Machine-learning estimates, not calculations

ML-predicted HSE06 gives a vacancy of O next to interstitial Cu in monoclinic HfO2 a binding energy (positive if they attract) (Fermi level at mid-gap) of 0.26 eV.
ML-HSE06 gives substitutional Co on the C site with a single O atom replacing Si as its nearest neighbour in 4H-SiC a pair binding energy at total charge -2 of 2.65 eV.
ML-predicted HSE06 predicts that Ca at a Ga site paired with a Ge_Ga substitution in zinc-blende GaAs has a neutral binding energy of 1.67 eV.
ML-HSE06 predicts that N occupying one O site and the Mn_Y substitutional defect on neighbouring sites in bixbyite Y2O3 has a charge-conserving binding energy for Mn_Y(0) + N_O(+2) → Mn_Y–N_O(+2) of 1.81 eV.
ML-estimated HSE06 predicts that a K atom at an interstitial site beside Zn in place of one Ga atom in wurtzite GaN has a neutral complex dissociation energy of 3.58 eV.
ML-HSE06 gives the nearest-neighbour configuration of the Ga_O substitutional defect and the Ge-on-Ga substitution in β-Ga2O3 a binding energy (positive if they attract) (Ga_O(+5) + Ge_Ga(+1) → Ga_O–Ge_Ga(+6)) of -1.48 eV.
estimated HSE06 predicts that the As_O-Li_i pair in α-Al2O3 has a pair binding energy (As_O(+3) + Li_i(+1) → As_O–Li_i(+4)) of -0.63 eV.
ML-predicted HSE06 predicts that interstitial Li beside F substituting for O in wurtzite ZnO in P63mc has a fixed-charge binding energy for F_O(+1) + Li_i(+1) → F_O–Li_i(+2) of -0.54 eV.